K2CdCl4 (I4/mmm) by ML-r2SCAN + spin-orbit coupling => valence-band spin-splitting coefficient α 0.0000 eV Å
CsMgBr3 (P63/mmc) by ML-r2SCAN + spin-orbit coupling => valence-band spin-splitting coefficient α 0.0000 eV Å
Cu2NiTe3Pb3Se12 (P-4m2) by ML-r2SCAN + spin-orbit coupling => valence-band spin-splitting coefficient α 0.1589 eV Å
La2Be2SiO7 (C2/c) by ML-r2SCAN + spin-orbit coupling => valence-band spin-splitting coefficient α 0.0000 eV Å